- Ba2SrTi2Ir2O13 (space group P312): ML-DFT-r2SCAN average LTC at 300 K excluding isotope scattering, from r2SCAN Boltzmann transport calculations 2.11 W/(m K)
- amorphous Ga2Ge2O7 on monolayer MoS2: ML-r2SCAN with hybrid band edges (remark: a learned potential made the glass; this method failed a lab check) conduction band offset (CBO, Ga2Ge2O7 minus MoS2) 0.24 eV
- K2SnSb2Se6 (space group R3): ML-DFT-HSE06 estimated bandgap 1.42 eV
- CuBe2GaTe4 (space group I-4): ML-DFT-r2SCAN estimated bandgap 1.13 eV
- tetragonal ZnF2(100)/tetragonal AgGaS2(101) interface: ML-r2SCAN+rVV10 (remark: this method failed a lab check) W_sep 0.70 J m-2
- BaPdPtAu3(20-21) surface (space group P-6m2): ML-DFT-r2SCAN vacuum work function 4.00 eV
- Ba8HfZrAs8 (space group P1): ML-HSEsol estimated bandgap 1.35 eV
- monolayer ZrS3 in contact with Ru(10-11): ML-r2SCAN+rVV10 unrelaxed work of separation W_sep 4.21 J m-2
- Ti6Ge7O26(100) surface (space group P21/c): ML-DFT-r2SCAN ionisation energy 8.14 eV
- a-(P2O5)0.39(La2O3)0.31(Y2O3)0.3: ML-r2SCAN+rVV10 (remark: a learned potential made the glass) E 75 GPa
- Ga0.125In0.875P/Al0.9375Ga0.0625As0.25P0.75 interface, strained to Cd0.5Mg0.5Se (110): ML-HSE06 with spin–orbit coupling (remark: this method failed a lab check) band offset CBM(Al0.9375Ga0.0625As0.25P0.75) − CBM(In0.875Ga0.125P) 0.19 eV
- a-(ZrO2)0.66(HfO2)0.25(SiO2)0.09: ML-r2SCAN+rVV10 (remark: a learned potential made the glass) E 135 GPa